Output of a DFT surrogate for possibly hypothetical materials.

tetragonal TiH2(101)/orthorhombic BaCO3(100) contact, fit 2 / ML-r²SCAN+rVV10 with HSE06 band edges (remark: this method failed a lab check) / electron barrier 2.31 eV